Estimated by a model fitted to DFT

## romarchite (SnO), C dopant on a Sn site adjacent to a Hf dopant on a Sn site (C_Sn–Hf_Sn)
surrogate HSE06 results
binding energy (energy cost of separating the pair) for C_Sn[2+] + Hf_Sn[0] -> (C_Sn–Hf_Sn)[2+]: 0.29 eV

## wurtzite BeO (P6_3mc), Ca dopant on a Be site adjacent to a N dopant on an O site (Ca_Be–N_O)
ML-estimated HSE06 results
binding energy (energy cost of separating the pair) for Ca_Be[+] + N_O[2+] -> (Ca_Be–N_O)[3+]: 1.7 eV

## molybdenite (MoS2) (P6_3/mmc), Re dopant on a Mo site adjacent to Cr in an interstitial position (Re_Mo–Cr_i)
ML-estimated HSE06 results
remark: shallow levels aren't counted
(2+/3+) level relative to the valence band maximum: 0 eV

## diamond cubic Si, substitutional Ag adjacent to N in an interstitial position (Ag_Si–N_i)
ML-estimated HSE06 results
binding energy (energy cost of separating the pair) for Ag_Si[0] + N_i[+] -> (Ag_Si–N_i)[+]: 1.16 eV

## θ-Al2O3, vacancy-assisted diffusion of substitutional I on O sites, charge state +3
ML-r2SCAN results
migration barrier: 2.74 eV

## wurtzite ZnO (P6_3mc), Ca dopant on a Zn site adjacent to a Sc dopant on a Zn site (Ca_Zn–Sc_Zn)
surrogate HSE06 results
binding energy (energy cost of separating the pair) for Fermi level at the conduction band minimum: 0.06 eV

## ZrSiO4 (I41/amd), La migration by the interstitial mechanism, zircon-type, charge +3
ML-HSE06 results
migration barrier: 1.61 eV

## zinc-blende SiGe, Ge-on-Si antisite defect adjacent to a Sc dopant on a Si site (Ge_Si–Sc_Si), atomically ordered alloy
estimated HSE06 results
binding energy (energy cost of separating the pair) for Fermi level in the middle of the gap: -0.03 eV